Machine-learning estimates for known or invented materials (not simulated directly)

LaCu2/Ga2AsP(001) stack by ML-r2SCAN with HSE06 band edges (remark: this method failed a lab check) -> Schottky barrier Φn 0.76 eV
Pt3Sn/AlP(001) stack by ML-r2SCAN with HSE06 band edges (remark: this method failed a lab check) -> Schottky barrier Φn 0.80 eV